Machine-learning estimates, not calculations

According to surrogate HSE06 hybrid DFT, the Zr_Si-V_O associate in sinoite (Si2N2O) has a binding energy (positive if they attract) (Zr_Si(-1) + v_O(-1) → Zr_Si–v_O(-2)) of 1.69 eV. According to ML-predicted HSE06 hybrid DFT, the B_Sc-F_i associate in bixbyite Sc2O3 has a binding energy (positive if they attract) (between neutral defects) of 0.94 eV.